These calculated values have been blurred a little, so none is exact

approximate HSE06 run on quartz (SiO2) [P3221], first-neighbour pair formed by Zr substituting for Si and the H interstitial finished: +1/-1 level, VBM-referenced = 5.22 eV
approximate HSE06 run on monoclinic HfO2, Sc at a site normally held by Hf as a nearest neighbour of the F_O substitutional defect finished: transition level above valence band (+1/0) = 0.55 eV
approximate HSE06 run on monoclinic ZrO2, 1NN complex of C substituting for O with substitutional Ca on the Zr site (remark: the host may rearrange around C_O–Ca_Zr(+1)) finished: transition level above valence band (+1/-1) = 3.62 eV
approximate HSE06 run on Hf0.5Zr0.5O2 in hafnia's polar orthorhombic form, with Hf and Zr in alternate (001) planes, Mg on Hf's site next to Y on Zr's site (remark: the host may rearrange around Mg_Hf–Y_Zr(0)) finished: E(0/-1) − E_VBM = 0.78 eV
approximate HSE06 run on diamond cubic Si [Fd-3m], Zn on the Si site finished: energy of the -1/-2 transition above the valence band top = 0.53 eV
approximate HSE06 run on wurtzite AlN [P63mc], complex of a lithium atom occupying an aluminum site and substitutional oxygen on the nitrogen sublattice finished: E(+1/0) − E_VBM = 0.51 eV
approximate HSE06 run on β-Ga2O3, complex of Li occupying one Ga site and S at a site normally held by O at nearest-neighbour separation (remark: Li_Ga–S_O(+6) may not be converged; Li_Ga–S_O(+4) has rearranged away from the named sites) finished: thermodynamic charge transition level (+6/+4) from the valence band = 0.44 eV